Crystal  Symmetry  Case  Theory  Remark  Defect formation energy at the valence band maximum (q = +1) [eV]
LuBiO3  C2/c  interstitial hydrogen, in the growth that favours it most  ML-r2SCAN with HSE06 band edges  further charges may be stable  -1.78
WSe2  R3m  Se vacancy, in the growth that favours it most  ML-r2SCAN+rVV10 with HSE06 band edges  further charges may be stable  2.31
BaO  P63/mmc  substitutional yttrium impurity at the barium site, in the growth that favours it most  ML-r2SCAN with HSE06 band edges  further charges may be stable  -2.67
BiSe2  C2/m  interstitial hydrogen, in the growth that favours it most  ML-r2SCAN+rVV10 with HSE06 band edges  further charges may be stable  0.62
Ba4Ga2O7  P21/c  interstitial hydrogen, in the growth that favours it most  ML-r2SCAN with HSE06 band edges  further charges may be stable  -1.99
Ba4Ga4Ag9Au3S4O12  P4/nmm  gallium-on-barium antisite defect, in the growth that favours it most  ML-r2SCAN+rVV10 with HSE06 band edges  further charges may be stable  2.00
TiO2  I41/amd  substitutional gallium impurity at the oxygen site, in the growth that favours it most  ML-r2SCAN with HSE06 band edges  further charges may be stable  -0.03
Sb2S3  Pnma  substitutional nitrogen impurity at the antimony site, in the growth that favours it most  ML-r2SCAN+rVV10 with HSE06 band edges  further charges may be stable  2.10
ThCl4  I41/amd  substitutional nitrogen impurity at the chlorine site, in the growth that favours it most  ML-r2SCAN+rVV10 with HSE06 band edges  further charges may be stable  2.06
BiOCl  P4/nmm  substitutional silicon impurity at the bismuth site, in the growth that favours it most  ML-r2SCAN+rVV10 with HSE06 band edges  further charges may be stable  0.19
Na4GeO4  P-1  substitutional fluorine impurity at the oxygen site, in the growth that favours it most  ML-r2SCAN with HSE06 band edges  further charges may be stable  -1.92
ZnInGaO4  Cmcm  N on O's site, in the growth that favours it most  ML-r2SCAN with HSE06 band edges  further charges may be stable  3.19
AlN  P42/mnm  substitutional cobalt impurity at the aluminum site, in the growth that favours it most  ML-r2SCAN with HSE06 band edges  further charges may be stable  1.33
Tl4HfS4  P-1  interstitial hydrogen, in the growth that favours it most  ML-r2SCAN+rVV10 with HSE06 band edges  further charges may be stable  0.10
HfOS  P213  interstitial hydrogen, in the growth that favours it most  ML-r2SCAN with HSE06 band edges  further charges may be stable  -0.25
ordered Ge0.5Si0.5O2  P3121  interstitial hydrogen, in the growth that favours it most  ML-r2SCAN with HSE06 band edges  further charges may be stable  -2.28